# Values estimated by a neural network for possibly hypothetical materials (not first-principles results)

Compound & Functional & Remark & Estimated gap with tail states [eV] \\
\hline
amorphous Si0.63Y0.37O0.907N0.605 & ML-HSE06 hybrid DFT & a learned potential made the glass & 4.38 \\